Crystal & Symmetry & System & Functional & Change in total magnetic moment [μB] \\
\hline
SrCo$_{2}$(P$_{2}$O$_{7}$)$_{2}$ & P$\bar{1}$ & neutral point defect V$_\text{O}$, μ_O at the O-rich limit & ML-r²SCAN+U & -0.01 \\
Ca2Ir5O9 & P4/mmm & neutral Ir vacancy, Ir-rich & ML-r2SCAN & 0.73 \\
ScRh & Pm$\bar{3}$m & neutral point defect V$_\text{Rh}$, μ_Rh at the Rh-rich limit & ML-r2SCAN & 0.00 \\
GaAg2SnBO6 & Pmm2 & neutral Ga vacancy, Ga-rich & ML-r2SCAN & 1.43 \\
Ti$_{8}$Ir$_{4}$RuC & I4mm & neutral point defect V$_\text{Ir}$, μ_Ir at the Ir-rich limit & ML-r2SCAN & 0.01 \\
Te8W9Se4 & R-3 & neutral Se vacancy, Se-rich & ML-r2SCAN & 0.00 \\
C4H17N8O4PS2 & P-1 & neutral O vacancy, O-rich & ML-r²SCAN+rVV10 & -0.02 \\
Ba2YAg5S6 & C2/m & neutral S vacancy, S-rich & ML-r2SCAN & 0.00 \\
PtSn & Pm$\bar{3}$m & neutral point defect V$_\text{Sn}$, μ_Sn at the Sn-rich limit & ML-r2SCAN & 0.01 \\
Sc$_{3}$N$_{2}$H$_{2}$ & R$\bar{3}$m & neutral point defect V$_\text{H}$, μ_H at the H-rich limit & ML-r2SCAN & 0.00 \\
Sr3In2As4 & Pnnm & neutral As vacancy, As-rich & ML-r²SCAN+rVV10 & 0.98 \\
Mg2CrTaN4 & P2/m & neutral Ta vacancy, Ta-rich & ML-r2SCAN & 2.22 \\
Sc$_{3}$Ga$_{5}$TeO$_{15}$ & P$\bar{1}$ & neutral point defect V$_\text{O}$, μ_O at the O-rich limit & ML-r2SCAN & 0.01 \\
wurtz-stannite Cu$_{2}$MgSiSe$_{4}$ & - & neutral point defect V$_\text{Mg}$, μ_Mg at the Mg-rich limit & ML-r2SCAN & 0.01 \\
Cu$_{3}$Mo$_{2}$Al$_{18}$ & Fd$\bar{3}$m & neutral point defect V$_\text{Mo}$, μ_Mo at the Mo-rich limit & ML-r2SCAN & 0.00 \\
BaSc$_{2}$Si$_{3}$O$_{10}$ & P2$_{1}$/m & neutral point defect V$_\text{Si}$, μ_Si at the Si-rich limit & ML-r2SCAN & -0.01 \\